Compound	Theory	Remark	Electron barrier [eV]
amorphous Ta0.9La0.1O1.75N0.44 on 4H-SiC	ML-r²SCAN with hybrid band edges	a learned potential made the glass; this method failed a lab check	-0.08
Sc₀.₅Zr₀.₅O₁.₅N₀.₁₇/4H-SiC heterojunction	ML-r²SCAN with hybrid band edges	a learned potential made the glass; this method failed a lab check	0.19
Hf₂Sc₂O₇/1L-WS₂ heterojunction	ML-r²SCAN with hybrid band edges	a learned potential made the glass; this method failed a lab check	2.16
Si₀.₇Zr₀.₃O₁.₄₅N₀.₃₆/4H-SiC heterojunction	ML-r²SCAN with hybrid band edges	a learned potential made the glass; this method failed a lab check	1.54
Tm₀.₈Sc₀.₂O₁.₅/GaAs heterojunction	ML-r²SCAN with hybrid band edges	a learned potential made the glass; this method failed a lab check; 4f levels left out	1.96
Sm₀.₆Ta₀.₄O₁.₉/GaN heterojunction	ML-r²SCAN with hybrid band edges	a learned potential made the glass; this method failed a lab check; 4f levels left out	1.63
BaO/SiGe heterojunction	ML-r²SCAN with hybrid band edges	a learned potential made the glass; this method failed a lab check	1.02
amorphous Ta0.9Dy0.1O2.4 on Si	ML-r²SCAN with hybrid band edges	a learned potential made the glass; this method failed a lab check; 4f levels left out	0.69
Hf₀.₉Si₀.₁O₂/Ge₇Sn heterojunction	ML-r²SCAN with hybrid band edges	a learned potential made the glass; this method failed a lab check	3.23
Ca₀.₆Si₀.₄O₁.₀₂N₀.₂₅/GaN heterojunction	ML-r²SCAN with hybrid band edges	a learned potential made the glass; this method failed a lab check	1.97
La₀.₈Ca₀.₂O₁.₄/4H-SiC heterojunction	ML-r²SCAN with hybrid band edges	a learned potential made the glass; this method failed a lab check	-0.13
amorphous B0.8Si0.2O1.37N0.15 on Si	ML-r²SCAN with hybrid band edges	a learned potential made the glass; this method failed a lab check	3.44
amorphous Si0.6Er0.4O1.8 on InGaAs2	ML-r²SCAN with hybrid band edges	a learned potential made the glass; this method failed a lab check; 4f levels left out	3.78
Ca₀.₉Zr₀.₁O₁.₁/4H-SiC heterojunction	ML-r²SCAN with hybrid band edges	a learned potential made the glass; this method failed a lab check	-0.54
Be₀.₅Hf₀.₅O₀.₉₁N₀.₃₉/4H-SiC heterojunction	ML-r²SCAN with hybrid band edges	a learned potential made the glass; this method failed a lab check	0.54
BYO₃/1L-WS₂ heterojunction	ML-r²SCAN with hybrid band edges	a learned potential made the glass; this method failed a lab check	2.91
amorphous Zn0.6Zr0.4O1.4 on 4H-SiC	ML-r²SCAN with hybrid band edges	a learned potential made the glass; this method failed a lab check	-0.51
Sc₀.₅Ge₀.₅O₁.₂₇N₀.₃₂/GaN heterojunction	ML-r²SCAN with hybrid band edges	a learned potential made the glass; this method failed a lab check	1.31
YO₀.₉₁N₀.₃₉/Ga₂AsP heterojunction	ML-r²SCAN with hybrid band edges	a learned potential made the glass; this method failed a lab check	0.74
Ti₀.₉Sc₀.₁O₁.₉₅/GaN heterojunction	ML-r²SCAN with hybrid band edges	a learned potential made the glass; this method failed a lab check	0.66
amorphous Mg0.8Hf0.2O1.2 on 4H-SiC	ML-r²SCAN with hybrid band edges	a learned potential made the glass; this method failed a lab check	0.18
amorphous Zr0.7Ge0.3O2 on GaN	ML-r²SCAN with hybrid band edges	a learned potential made the glass; this method failed a lab check	1.57
Nb₀.₆B₀.₄O₂.₁/4H-SiC heterojunction	ML-r²SCAN with hybrid band edges	a learned potential made the glass; this method failed a lab check	0.10
Sn₀.₉Ba₀.₁O₁.₉/GaN heterojunction	ML-r²SCAN with hybrid band edges	a learned potential made the glass; this method failed a lab check	-0.97
Sr₀.₆Hf₀.₄O₁.₄/InAlAs₂ heterojunction	ML-r²SCAN with hybrid band edges	a learned potential made the glass; this method failed a lab check	1.65
Si₀.₉B₀.₁O₁.₁₉N₀.₅₁/4H-SiC heterojunction	ML-r²SCAN with hybrid band edges	a learned potential made the glass; this method failed a lab check	2.71
Ga₀.₉Ca₀.₁O₁.₄₅/InGaAs₂ heterojunction	ML-r²SCAN with hybrid band edges	a learned potential made the glass; this method failed a lab check	0.91
Zn₂N₂O₇/Si heterojunction	ML-r²SCAN with hybrid band edges	a learned potential made the glass; this method failed a lab check	1.29
LaTmO₃/SiGe heterojunction	ML-r²SCAN with hybrid band edges	a learned potential made the glass; this method failed a lab check; 4f levels left out	2.21
amorphous Ga0.9Hf0.1O1.13N0.28 on 4H-SiC	ML-r²SCAN with hybrid band edges	a learned potential made the glass; this method failed a lab check	-0.95
amorphous Be0.7Si0.3O1.3 on Ge	ML-r²SCAN with hybrid band edges	a learned potential made the glass; this method failed a lab check	4.15
Zn₀.₉Zr₀.₁O₁.₁/Ge heterojunction	ML-r²SCAN with hybrid band edges	a learned potential made the glass; this method failed a lab check	0.35